Estimated by a model fitted to DFT

[estimated r²SCAN+rVV10] hexagonal Co (10-11) deposited on SiO2 (001) [P4_12_12] (remark: this method failed a lab check: work of separation): work of separation = 2 J/m²
[estimated r²SCAN+rVV10] Pd (001)/Nb2O5 (100) interface (remark: this method failed a lab check: a work of adhesion's change between two substrates): work of separation = 1.2 J/m²
[estimated r²SCAN+rVV10] cubic NiAl (110) deposited on cubic Sr3SnO (100): work of separation = 1.6 J/m²
[estimated r²SCAN+rVV10] hexagonal NdGa2 (0001) deposited on tetragonal PdHg (110): work of separation = 2.5 J/m²